Surrogate-model predictions

Formula  Method  Remark  Work of separation [J/m^2]
tetragonal NbIr(101)/rhombohedral AlF<sub>3</sub>(0001) interface  ML-predicted r2SCAN+rVV10  this method failed a lab check: work of separation  1.35